However they are worded, all statements below give machine-learned estimates of the named method's results, not calculations or measurements. Some random noise has been added.

Based on ML-estimated r2SCAN, the interfacial segregation energy for an extra Na atom between lattice sites at the interface that Si(111) forms with Ta2Co (remark: an idealized interface) is estimated at -2.37 eV.
Within the ML-estimated r2SCAN approximation, the dopant segregation energy (best interface site relative to the semiconductor interior, negative if the interface is preferred) for an extra Ni atom between lattice sites at the buried interface of TaN (rock salt)-covered Ge(001) (remark: an idealized interface) takes the value -1.33 eV.
For a system consisting of the first-neighbour pair formed by H occupying one Si site and a single Hf atom replacing Ge in SiGe, the ML-estimated HSE06 complex binding energy (sum of the two neutral formation energies minus that of the neutral pair) is 2.84 eV.
The ML-estimated HSE06 value of the binding energy (drop in energy from two distant neutral defects to one neutral pair) for substitutional Cu on the Al site as a nearest neighbour of Sn substituting for Al in rhombohedral LaAlO3 is 4.0 eV.
Note on a defect pair in silicon with substitutional Be on the Si site next to a single Hf atom replacing Si: defect-pair binding energy (all species neutral, positive for attraction) with ML-estimated HSE06 is 1.2 eV.
Using ML-estimated HSE06, we find that the neutral complex binding energy for the Te-on-O substitution directly beside the Ta-on-Ge substitution in rutile GeO2 is -1.50 eV.
We report the ML-estimated HSE06 capture energy (drop in energy on adding one neutral interstitial to the neutral cluster) for the complex formed when one Mo atom in an interstitial position joins the vacancy-dopant cluster P2V in Ge (Fd-3m) as 3.5 eV.
We consider rock salt-type TiC(110) coated with Cu(001), with N at an areal density of 8.8 nm^-2 at the boundary (remark: this method has passed no lab check, and failed one on pairs that react), for which the ML-estimated r2SCAN+rVV10 relaxed work of separation (impurity left on the energetically preferred surface) is about 1.8 J/m2.
The interfacial work of separation obtained with ML-estimated r2SCAN for TiN(001) on Mo-ended Mo2B(001) (CuAl2 structure) with 8.2e14 atoms/cm² of Mn where the two meet (remark: not checked against measurements) is 2.73 J/m².
Based on ML-estimated HSE06, the pair binding energy (neutral charge states, negative if unbound) for a pair of adjacent defects in Ga2O3 (C2/m) comprising Pt at a site normally held by Ga and interstitial C is estimated at 1.11 eV.
Within the ML-estimated r2SCAN approximation, the interfacial dopant segregation energy for In on the Si sublattice at the plane of contact between Au and Si(110) (remark: an idealized interface) takes the value -1.49 eV.
